Compound	Space group	Method	Remark	Result
Sr3Y2S2Cl4	No. 12	ML-HSEsol	without LO-TO splitting	maximum zone-center phonon frequency (no LO-TO splitting) 270 cm-1
P21/c lanthanum oxyorthosilicate (100) on a P4mm barium titanate (100) substrate, fit 2	-	ML-r2SCAN+rVV10 with HSE06 band edges	-	VBM of La2SiO5 relative to BaTiO3 -0.2 eV